A fitted model's guesses for possibly hypothetical materials:

[ML-r2SCAN+rVV10] SiAs2Se7(100) in P2/c, monoclinic: surface energy per unit area = 0.16 J/m²